Approximate values from a learned model (not calculations).

Calculations on the (131) facet of Zr2LaIn3 (Cmmm) with ML-r2SCAN yield a vacuum work function of 3.72 eV.